1. Ag3C6CaKN6 (space group P312, trigonal): ML-r2SCAN meta-GGA spin-orbit-corrected cohesive energy E_coh 5.1 eV per atom